LiZn3VSi3P8 [P-4]
functional: ML-r²SCAN
magnetic moment per atom: 0.001 μB/atom